Formula; Symmetry; Functional; Static dielectric constant ε_0
Ga₄SbP₃; Amm2; ML-r2SCAN and r2SCAN+rVV10; 12.8
InZrF₇; P2₁; ML-r2SCAN0; 7.5
Tl12HfO20; P1; ML-r2SCAN meta-GGA; 24.7
Fr₂Mg₂(SeO₄)₃; P2₁3; ML-HSE06 hybrid DFT; 7.1